Crystal  Symmetry  Method  Predicted band gap [eV]
Sc6MoO12  R-3, No. 148  ML-DFT-HSE06  3.8